Machine-learning estimates, not calculations

Formula	Symmetry	Case	Method	Result
Si2N2O	Cmc21	Al on Si's site next to S on O's site	ML-estimated HSE06	binding energy for EF at the CBM (positive if bound) -0.49 eV
low quartz (SiO₂)	-	V_O–Be_Si pair	surrogate HSE06	binding energy for Be_Si²⁻ + V_O⁰ ⇌ (Be_Si–V_O)²⁻ (positive if bound) 0.26 eV
CuAu-I ordered InGaAs2	P-4m2	Al on In's site next to Cd on Ga's site, an ordered alloy	estimated HSE06	binding energy for neutral defects (positive if bound) 0.03 eV
molybdenite (MoS₂)	P6₃/mmc	Re_Mo–Nb_Mo pair	estimated HSE06	binding energy for EF at the CBM (positive if bound) -0.07 eV
zinc-blende GaSb	F-43m	Ti on Ga's site next to interstitial H	ML-predicted HSE06	binding energy for EF at the VBM (positive if bound) -0.12 eV
Si	-	Crᵢ–Ag_Si pair	ML-HSE06	binding energy for Ag_Si²⁻ + Crᵢ¹⁺ ⇌ (Ag_Si–Crᵢ)¹⁻ (positive if bound) 1.64 eV
ZnO	-	Beᵢ–Ge_Zn pair	ML-HSE06	binding energy for EF at the CBM (positive if bound) 0.71 eV
GaN	-	Mn_Ga–Hf_Ga pair	ML-HSE06	binding energy for neutral defects (positive if bound) 2.22 eV